Every entry in this file is a machine-learned estimate of what the listed functional would return, not a calculated or measured result. Some random noise has been added.

Evaluating the pair stabilization energy (energy saved by combining two neutral defects into a neutral complex) for interstitial Ti and Fe substituting for Ge in adjacent positions in the Ge (Fd-3m) lattice with estimated HSE06 gives 2.7 eV.
Estimated HSE06 puts the binding energy (cost of moving the two defects far apart, all species neutral) for Ru at an interstitial site next to a single F interstitial in germanium at about 1.07 eV.
Estimated HSE06 puts the neutral-pair binding energy (positive when the pair is more stable than its separate neutral parts) for one Hf atom in an interstitial position and the Au_i defect on neighbouring sites in Si (Fd-3m) at 1.52 eV.
Our estimated HSE06 estimate of the pair binding strength (energy by which the neutral pair lies below its separate neutral constituents) for the Na_Si substitutional defect in the first coordination shell of the Cd_Ge substitutional defect in SiGe (F-43m) is about 1.4 eV.
The entry for Ta on the Si sublattice adjacent to La on the Ge sublattice in SiGe records the estimated HSE06 pair binding strength (energy by which the neutral pair lies below its separate neutral constituents) as 3.47 eV.
